| Formula | Space group | Method | Remark | Highest phonon wavenumber at q = 0 (without LO–TO splitting) [cm-1] |
|---|---|---|---|---|
| orthorhombic Dy2VO5 | #62 | ML-r²SCAN+U | without LO-TO splitting | 858 |
| Ru2CrSi | Fm-3m | ML-DFT (r2SCAN) | without LO-TO splitting | 317 |
| orthorhombic Cu3VSeS3 | #31 | ML-r²SCAN+rVV10 | without LO-TO splitting | 455 |
| rhombohedral Ag6Zn3As4O12 | #146 | ML-DFT (r2SCAN) | without LO-TO splitting | 799 |
| orthorhombic Be2Cu2B2S9 | #72 | ML-DFT (r2SCAN) | without LO-TO splitting | 820 |
| LiMn2In2Ag3Se8 | Pmm2 | ML-r²SCAN+rVV10 | without LO-TO splitting | 294 |
| hexagonal TlSbBr6·3H2O | #186 | ML-r²SCAN+rVV10 | without LO-TO splitting | 3566 |
| rhombohedral CaCO3 (calcium carbonate) | #160 | ML-DFT (r2SCAN) | without LO-TO splitting | 1462 |
| tetragonal Ta2O5 (tantalum pentoxide) | #87 | ML-DFT (r2SCAN) | without LO-TO splitting | 933 |
| orthorhombic Tb3GaO6 | #36 | ML-DFT (r2SCAN) | without LO-TO splitting | 670 |
| rhombohedral TaRe3Sb2O18 | #148 | ML-DFT (r2SCAN) | without LO-TO splitting | 1068 |
| SrAl2Ge2O8 | P-3c1 | ML-DFT (r2SCAN) | without LO-TO splitting | 980 |
| orthorhombic KAgAsPF12 | #20 | ML-DFT (r2SCAN) | without LO-TO splitting | 892 |
| Ba6Ca9Rh5N15 | Cmcm | ML-DFT (r2SCAN) | without LO-TO splitting | 777 |
| cubic BiAgSe | #198 | ML-DFT (r2SCAN) | without LO-TO splitting | 153 |
| cubic TaPd2Se4 | #227 | ML-r²SCAN+rVV10 | without LO-TO splitting | 267 |
| Li2In2SnSe6 | Cc | ML-r²SCAN+rVV10 | without LO-TO splitting | 336 |
| orthorhombic Sc3Ru4Al | #42 | ML-DFT (r2SCAN) | without LO-TO splitting | 331 |
| orthorhombic Nb3VCo3Si5 | #68 | ML-DFT (r2SCAN) | without LO-TO splitting | 482 |
| orthorhombic Rb2CdH4 | #62 | ML-DFT (r2SCAN) | without LO-TO splitting | 1520 |
| monoclinic HfAuO2 | #12 | ML-r²SCANh | without LO-TO splitting | 734 |
| monoclinic Cs6AuH3F2 | #12 | ML-DFT (r2SCAN) | without LO-TO splitting | 719 |
| rhombohedral CuMoO2 | #166 | ML-DFT (r2SCAN) | without LO-TO splitting | 674 |
| orthorhombic Sc2SnSe5 | #55 | ML-DFT (r2SCAN) | without LO-TO splitting | 274 |
| tetragonal LaSc2GaN4 | #121 | ML-DFT (r2SCAN) | without LO-TO splitting | 656 |
| TlFeSe2 | C2/m | ML-DFT (r2SCAN) | without LO-TO splitting | 297 |
| orthorhombic Sc2H3As3O9 | #62 | ML-DFT (r2SCAN) | without LO-TO splitting | 3045 |
| triclinic HgCuGe2O6 | #2 | ML-r²SCAN+U | without LO-TO splitting | 849 |
| triclinic In2Ga2Co3PtO11 | #2 | ML-DFT (r2SCAN) | without LO-TO splitting | 674 |
| orthorhombic Cs3SrI5 | #61 | ML-r²SCAN+rVV10 | without LO-TO splitting | 139 |
| monoclinic Ba2CeAg2Se5 | #12 | ML-DFT (r2SCAN) | without LO-TO splitting | 205 |
| orthorhombic Pd3Cu3Zn2 | #47 | ML-DFT (r2SCAN) | without LO-TO splitting | 238 |